Estimates from a network trained on simulations for known or invented materials.

crystalline W3MoN4/a-HfSiO4 interface, with 4.5 interfacial O atoms per nm² by ML-r2SCAN meta-GGA (remark: a learned potential made the glass; this method failed a lab check) -> effective work function 5.19 eV
crystalline NbMo on amorphous HfO2 by ML-r2SCAN meta-GGA (remark: a learned potential made the glass; this method failed a lab check) -> effective work function 3.89 eV